Neural-network predictions.

ML-r2SCAN run on orthorhombic Ca1 Ce1 Ni1 [Pnma] finished: elastic tensor component C44 = 19.4 GPa
ML-r2SCAN run on Zr3CoNiPtZn3 [P-6] finished: elastic tensor component C44 = 74.1 GPa
ML-r2SCAN run on LaAg5F8 [I-4m2] finished: elastic tensor component C44 = 5.8 GPa
ML-r2SCAN run on orthorhombic H2 O7 S2 [Pnma] finished: elastic tensor component C44 = 9.6 GPa
ML-r2SCAN run on orthorhombic Ag1 Mn5 [Cmmm] finished: elastic tensor component C44 = 77.4 GPa
ML-r2SCAN run on monoclinic Pd1 Rh1 Sr8 Zn2 [P2/m] finished: elastic tensor component C44 = 11.3 GPa
ML-r2SCAN run on cubic Ca2 H1 Pd6 [Fm-3m] finished: elastic tensor component C44 = 41.9 GPa
ML-r2SCAN run on Ba2CuAl [R3m] finished: elastic tensor component C44 = 1.0 GPa
ML-r2SCAN run on hexagonal Ag1 Mo1 Nb1 O6 [P6122] finished: elastic tensor component C44 = 11.9 GPa
ML-r2SCAN run on tetragonal Ag4 P2 Sr1 [I4/mmm] finished: elastic tensor component C44 = 22.3 GPa
ML-r2SCAN run on monoclinic Ga2 Ni1 Pd8 [C2/m] finished: elastic tensor component C44 = 64.7 GPa
ML-r2SCAN run on tetragonal Al1 As2 Cu2 Ge1 Zr2 [P-4m2] finished: elastic tensor component C44 = 76.9 GPa
ML-r2SCAN run on monoclinic Ag5 Au4 Pt2 [P2/m] finished: elastic tensor component C44 = 38.2 GPa
ML-r2SCAN run on tetragonal Hg1 Sc3 Si4 Sr2 [P-4m2] finished: elastic tensor component C44 = 42.3 GPa
ML-r2SCAN+rVV10 run on monoclinic Cs2 Hf1 Te4 Zn1 [C2/c] finished: elastic tensor component C44 = 4.3 GPa
ML-r2SCAN+rVV10 run on orthorhombic Ba3 Sb2 [Pnma] finished: elastic tensor component C44 = 16.6 GPa
ML-r2SCAN run on tetragonal Er4 Ga12 Pd1 [P4mm] finished: elastic tensor component C44 = 51.2 GPa
ML-r2SCAN+rVV10 run on triclinic Cl3 Cu1 H5 N1 O5 [P-1] finished: elastic tensor component C44 = 9.4 GPa
ML-r2SCAN run on Y2Pt2SbAs [P3m1] finished: elastic tensor component C44 = 44.1 GPa
ML-r2SCAN run on hexagonal As7 Ni12 Tm2 [P-6] finished: elastic tensor component C44 = 52.9 GPa
ML-r2SCAN run on ScGeTaO6 [P42nm] finished: elastic tensor component C44 = 112.9 GPa
ML-r2SCAN run on rhombohedral Cu1 F2 Pd2 Sn2 [R3m] finished: elastic tensor component C44 = 11.5 GPa
ML-r2SCAN+rVV10 run on monoclinic Mn2 S3 V1 [P21/m] finished: elastic tensor component C44 = 22.0 GPa
ML-r2SCAN run on orthorhombic Co1 Er1 Sn2 [Cmcm] finished: elastic tensor component C44 = 43.1 GPa
ML-r2SCAN run on hexagonal Ca2 Ho2 Si5 Zn3 [P-6m2] finished: elastic tensor component C44 = 50.4 GPa
ML-r2SCAN run on hexagonal C1 Ga1 Hf2 [P63/mmc] finished: elastic tensor component C44 = 103.7 GPa
ML-r2SCAN+U run on orthorhombic Hf1 Mn1 O4 Y1 [Pnma] finished: elastic tensor component C44 = 67.6 GPa
ML-r2SCAN run on NdZnIn [P63/mmc] finished: elastic tensor component C44 = 54.0 GPa
ML-r2SCAN run on Ru3Mn [P63/mmc] finished: elastic tensor component C44 = 127.2 GPa
ML-r2SCAN and HSE06 run on Al2Be2SiO7 [P-421m] finished: elastic tensor component C44 = 121.9 GPa
ML-r2SCAN run on ScIr2Te6 [C2/m] finished: elastic tensor component C44 = 35.5 GPa
ML-r2SCAN+rVV10 run on rhombohedral S1 Sb4 Se9 Ti1 [R3m] finished: elastic tensor component C44 = 7.7 GPa